A fitted model's guesses for materials that may not exist (not simulated directly):

[ML-r2SCAN] film of Pt3Ta on SiO2 (remark: a learned potential made the glass): ideal work of separation with unrelaxed surfaces = 0.63 J m⁻²
[ML-HSE06] ZnFe2O4 (space group Cmcm), (010) surface, from the bulk band edges: ionization energy = 7.35 eV
[ML-r²SCAN+rVV10] amorphous La42Al35Na12Si11 oxide (remark: a learned potential made the glass): density = 4.61 g/cm³
[ML-r2SCAN] Gd3ScGa2O9 (space group P2/m): B0 = 177 GPa
[ML-HSE06] Zn5Mn3O8 (space group Pm): estimated Eg = 1.77 eV
[ML-rev-vdW-DF2] GeSiTe3 (space group R-3): estimated Eg = 0.12 eV
[an ML model of the study of adsorption in HSE06+D4 (starting from r²SCAN's structures)] Eu6Al2In9O13 (space group C2/m), (001) surface: adsorption energy E_ads of OH calculated using HSE06 with the D4 dispersion correction = -0.66 eV
[an ML model of the study of a defect (r²SCAN, against HSE06's band edges)] ZnGaPS (space group P3m1), F substituting for S (remark: further charges may be stable): formation energy of the defect with the Fermi level at mid-gap, under growth conditions that favour it = 1.34 eV
[ML-r²SCAN+rVV10] Cu3NiPo4 (space group I-42m): estimated Eg = 0.00 eV
[ML-PBEsol] Ca3Sc4Bi4 (space group Immm): B0 = 49.7 GPa
[ML-r²SCAN+rVV10 with HSE06 band edges] film of Sb(0001) on spinel-structured MgGa2O4(001): n-type barrier height = 1.91 eV
[ML-r2SCAN] amorphous Ge60Mg25C11Zr4 oxide (remark: a learned potential made the glass): εs = 8.2